ML-HSE06 predicts that Rb8CeMo6Se24 [P-1] has a predicted band-gap energy of 1.17 eV.
ML-HSE06 gives orthorhombic Mg1 O3 Sr1 Zn1 [Cmcm] a predicted band-gap energy of 4.07 eV.
ML-HSE06 gives tetragonal As2 Ca3 Ni8 P6 Zn1 [P4/nmm] a predicted band-gap energy of 0.00 eV.
ML-HSE06 gives triclinic C$_7$H$_9$NO$_6$F [P$\bar{1}$] a predicted band-gap energy of 4.34 eV.
ML-HSE06 predicts that cubic As1 Ir4 La4 P3 [P2$_1$3] has a predicted band-gap energy of 0.00 eV.
ML-HSE06 predicts that tetragonal Li6 Mn1 O4 [P4$_2$/nmc] has a predicted band-gap energy of 4.15 eV.
ML-HSE06 gives orthorhombic Ba1 Hf2 O7 Se1 Sr3 [Cmmm] a predicted band-gap energy of 3.90 eV.
ML-HSE06 gives Ca4Mg2S3N2 [I4/mmm] a predicted band-gap energy of 2.41 eV.
ML-HSE06 gives monoclinic Bi1 Ir2 Pt1 Sc1 Sn1 Te1 Ti2 [Cm] a predicted band-gap energy of 1.22 eV.
ML-HSE06 predicts that rhombohedral As2 Cu1 Ga2 H2 O10 [R$\bar{3}$m] has a predicted band-gap energy of 3.76 eV.
ML-HSE06 gives monoclinic C$_7$H$_3$BiO$_6$U [P2$_1$/c] a predicted band-gap energy of 3.55 eV.
ML-HSE06 predicts that rhombohedral Bi7 Br12 C1 [R$\bar{3}$] has a predicted band-gap energy of 0.51 eV.
an ML model of an optimally tuned hybrid with spin-orbit coupling gives orthorhombic B1 Li1 S3 Sr1 [Pnma] a predicted band-gap energy of 4.35 eV.
ML-HSE06 predicts that triclinic Ca6 Li1 Ni2 O21 Ru1 Ta4 [P$\bar{1}$] has a predicted band-gap energy of 2.63 eV.
ML-HSE06 predicts that MoCrAs4 [Cm] has a predicted band-gap energy of 0.00 eV.
ML-HSE06 predicts that trigonal Li2 Mg1 Se2 [P$\bar{3}$m1] has a predicted band-gap energy of 3.80 eV.
ML-DD-r2SCANH with spin-orbit coupling predicts that Y3CuSiS7 [P63] has a predicted band-gap energy of 3.04 eV.
ML-HSE06 predicts that GeV16Si7O56 [R-3] has a predicted band-gap energy of 3.80 eV.
ML-evGW0 predicts that Ca3(PO4)2 [R-3m] has a predicted band-gap energy of 9.32 eV.
ML-HSE06 predicts that monoclinic O6 Se1 Sr2 Zn1 [C2/c] has a predicted band-gap energy of 2.56 eV.
ML-evGW0 predicts that AlSi2As [R3m] has a predicted band-gap energy of 1.62 eV.
ML-HSE06 gives monoclinic Be1 C2 N4 Pb1 [Cm] a predicted band-gap energy of 3.07 eV.
ML-HSE06 gives cubic Ba1 I2 O6 [Pa$\bar{3}$] a predicted band-gap energy of 5.21 eV.
ML-HSE06 gives triclinic C$_9$H$_{14}$N$_4$O [P$\bar{1}$] a predicted band-gap energy of 4.59 eV.
ML-HSE06 gives trigonal Bi1 La1 O6 Sn1 [P$\bar{3}$1c] a predicted band-gap energy of 3.48 eV.
ML-HSE06 predicts that Gd3Te2 [R-3m] has a predicted band-gap energy of 0.00 eV.
ML-HSE06 gives Cs3AlGa2S6 [Cm] a predicted band-gap energy of 3.97 eV.
ML-HSE06 gives orthorhombic Ba1 Pd1 Sc2 Se4 [Cmcm] a predicted band-gap energy of 0.83 eV.
ML-HSE06 gives Bi12IrWSe24 [P-1] a predicted band-gap energy of 0.46 eV.
ML-HSE06 predicts that triclinic (C$_8$H$_{14}$N$_2$)Cl$_2$ [P$\bar{1}$] has a predicted band-gap energy of 5.04 eV.
ML-HSE06 gives tetragonal Pa1 Pd4 Te3 [I4/mmm] a predicted band-gap energy of 0.00 eV.
ML-HSE06 predicts that monoclinic Al6 Bi2 Ca9 Se1 Te20 [P2$_1$/c] has a predicted band-gap energy of 2.06 eV.